Approximate values: calculated results with some random noise added.

For a Cu3Ta/silica stack (remark: a learned potential made the glass), approximate r²SCAN gives the rigid work of separation as 0.44 J/m².
The unrelaxed W_sep that approximate r2SCAN+rVV10 assigns to monolayer ZrNCl on Co(10-10) is about 0.71 J/m².
The rigid work of separation that approximate r²SCAN assigns to a CdZr/alumina stack (remark: a learned potential made the glass) is about 1.43 J/m².
With approximate r²SCAN, the rigid work of separation for an Ag3W/zirconia stack (remark: a learned potential made the glass) is 0.80 J/m².
For the rigid work of separation of crystalline Ta3Zr on amorphous ZrO2 with 4.5 O/nm² between them (remark: a learned potential made the glass), approximate r²SCAN yields about 3.65 J/m².
Here the unrelaxed W_sep for palladium diselenide monolayer supported on niobium disulfide is given by approximate r2SCAN+rVV10 as about 0.25 J/m².
The approximate r²SCAN data give the rigid work of separation for crystalline W3Zr on amorphous HfO2 with 2 O/nm² between them (remark: a learned potential made the glass) as 3.77 J/m².
The approximate r²SCAN value of the rigid work of separation for a Ru3V/silica stack (remark: a learned potential made the glass) is 1.57 J/m².
Evaluating the rigid work of separation for crystalline HfNbN2 on amorphous HfO2 with 4.5 O/nm² between them (remark: a learned potential made the glass) with approximate r²SCAN gives about 5.21 J/m².
The predicted rigid work of separation for a molybdenum/hafnium silicate stack (remark: a learned potential made the glass), using approximate r²SCAN, is 0.9 J/m².
With exchange and correlation described by approximate r²SCAN, the rigid work of separation for crystalline Pt3Ta on amorphous Al2O3 with 7 O/nm² between them (remark: a learned potential made the glass) is about 2.46 J/m².
For a crystalline V3WN4/hafnium oxide stack, with 7 interfacial O atoms per nm² (remark: a learned potential made the glass), approximate r²SCAN gives the rigid work of separation as 3.62 J/m².
For reference, the approximate r²SCAN rigid work of separation for an Au3Ga/zirconia stack (remark: a learned potential made the glass) is 1.1 J/m².
Approximate r²SCAN | Pt3Re on amorphous Al2O3 (remark: a learned potential made the glass) | rigid work of separation | 1.82 J/m²
System: Al3Pt on amorphous HfO2 (remark: a learned potential made the glass); functional: approximate r²SCAN; rigid work of separation: about 2.13 J/m².
Property: unrelaxed W_sep; system: gallium selenide monolayer supported on rhodium ditelluride; approximate r2SCAN+rVV10 value: 0.05 J/m².
In approximate r2SCAN+rVV10, the unrelaxed W_sep associated with monolayer PbI2 on ZrN(100) (remark: the sheet didn't stay whole) is 1.46 J/m².
